Surrogate-model predictions for real and hypothetical materials:

With ML-r2SCAN shifted to the HSE06 gap, we obtain for Hf2Mn2Tl3Se9S6 (space group No. 1) a long-wavelength refractive index of 3.34.

With ML-r2SCAN and HSE06, we obtain for LaYbGa3BrO7 (space group No. 1) an optical reflectivity at photon energies below Eg of 0.094.

With ML-r2SCAN+U, we obtain for Zn2Fe2O5 (space group Ima2) a specific heat at constant volume at 298 K of 0.553 J g⁻¹ K⁻¹.

With ML-r2SCAN+rVV10 shifted to the HSE06 gap, we obtain for Na4AlNH4 (space group No. 44) an estimated absorption edge offset above Eg of 0.322 eV.